Surrogate-model predictions

Q: What does surrogate HSE06 give for a nearest-neighbor pair of Mg in place of one Ge atom and Ba substituting for Ge in quartz-type GeO2?
A: The defect-pair binding energy for Ba_Ge(-1) + Mg_Ge(-1) → Ba_Ge–Mg_Ge(-2) is 1.86 eV.

Q: What does surrogate HSE06 give for Al replacing a Ge atom paired with a C_i interstitial in germanium?
A: The binding energy (positive if they attract) (Al_Ge(-1) + C_i(+1) → Al_Ge–C_i(0)) is 0.9 eV.